These calculated values have been blurred a little, so none is exact.

Estimated change in electron barrier height (ΔΦB,n) for the aluminum dopant occupying germanium site 6, surrounded by 3 Ti, 1 Ge and 2 Si, in the film of an a-Ti0.33(Si,Ge)0.67-on-Si0.5Ge0.5 contact (sample 3) (approximate r2SCAN (Ansatz, unrelaxed, k points: 2)): about 0.06 eV.
Approximate HSE06+SOC | P for Si in plane 2 (site 1, with 4 Si as neighbours) at a contact of amorphous Co0.50Si0.50 on Si, sample 2 | change in electron barrier height (ΔΦB,n) | -0.5 eV
Property: change in electron barrier height (ΔΦB,n); system: As_Ge at film site 17 of the a-Ti0.50(Si,Ge)0.50/Si0.5Ge0.5 contact (wide sample 3, neighbors: 5 Ti, 1 Ge, 3 Si); approximate r2SCAN (VASP, unrelaxed) value: about 0.07 eV.
The approximate r2SCAN (Ansatz, on VASP's structure, force limit: 0.01, spin orbit: False) result for the change in electron barrier height (ΔΦB,n) of substitutional Sn on Si site 1 (1 Ge and 3 Si neighbors) in layer 3 of the a-Ti0.50(Si,Ge)0.50/Si0.5Ge0.5 interface (sample 13) is about 0.06 eV.
Using approximate r2SCAN (VASP, relaxed), we find that the change in electron barrier height (ΔΦB,n) for the boron dopant occupying germanium site 1, surrounded by 1 Ti, 3 Ge and 1 Si, in the film of an a-Ti0.50(Si,Ge)0.50-on-Si0.5Ge0.5 contact (sample 1) is about 0.4 eV.
Evaluating the change in electron barrier height (ΔΦB,n) for the Sb-doped a-Y0.33Si0.67/Si contact (sample 2, dopant on Si site 1 in plane 2, with 4 Si neighbors) with approximate HSE06+SOC gives about -0.43 eV.
